Calculated results with some random noise added

{"compound": "polar orthorhombic HfO2", "system": "substitutional Ta on the Hf site next to N occupying one O site", "method": "approximate HSE06", "binding energy in the neutral charge state [eV]": 3.43}
{"compound": "β-Ga2O3", "system": "Mg_Ga-Sn_Ga complex", "method": "approximate HSE06", "binding energy (positive if they attract) (Mg_Ga(0) + Sn_Ga(+1) → Mg_Ga–Sn_Ga(+1)) [eV]": -0.44}